AlFe$_2$La$_2$ [P4/mbm, #127]
functional: ML-DFT (r2SCAN)
permittivity at 633 nm (ε1): -4

Al$_2$Cu$_6$Ca$_3$ [Im-3m, #229]
functional: ML-DFT (r2SCAN)
permittivity at 633 nm (ε1): -11